# A fitted model's guesses for real and hypothetical materials (not first-principles results)

With ML-r2SCAN meta-GGA, we obtain for PdS$_{5}$W$_{2}$ (C2/m) a rigidity modulus of 25.3 GPa.

With ML-r²SCAN+rVV10, we obtain for Al$_{4}$As$_{3}$Ba$_{5}$Co$_{2}$Rh$_{6}$ (P$\bar{4}$) a rigidity modulus of 31.5 GPa.